Task: estimate the ML-r2SCAN, without spin-orbit coupling, over all directions result for Ca<sub>3</sub>TaN<sub>3</sub> (space group Cmcm, no. 63).
Answer: m<sub>e</sub>* 0.83 m0